# Estimates from a network trained on simulations for possibly hypothetical materials (not first-principles results)

ML-HSE06 run on PuF2Cl2 (space group P-1) finished: predicted VBM–CBM gap = 2.56 eV
ML-r²SCAN on a learned potential's paths run on YZnIn2 (space group P4/mmm), Y migration by the vacancy mechanism, path: the easiest finished: migration energy barrier = 2.04 eV
ML-r²SCAN run on amorphous Co30Hf18B52 (remark: a learned potential made the glass) finished: formation energy per atom = -0.31 eV per atom
ML-r²SCAN with HSE06 band edges run on Ta2Se/In2AsP (001) Schottky contact (remark: this method failed a lab check) finished: Schottky barrier to the conduction band = -0.09 eV
ML-r²SCAN+rVV10 run on cubic Cs2TeBr6 (100) on cubic CoAl2O4 (100) (remark: this method failed a lab check) finished: work of separation = 0.58 J/m²
ML-r²SCAN run on Na3Zr8AlTcMo3 (space group C2) finished: K0 = 57 GPa
ML-HSE06 run on Sc4In2O9 (space group P2/m) finished: predicted VBM–CBM gap = 4.83 eV
ML-r²SCAN run on Y3Au4Al2 (space group C2/m) finished: heat of formation = -0.87 eV per atom